Estimated by a model fitted to DFT

According to ML-predicted HSE06, Sn incorporated on the Si sublattice neighboring a N interstitial defect in 4H-SiC (remark: shallow levels aren't counted) has an acceptor level (0/−) below Ec of 1.26 eV.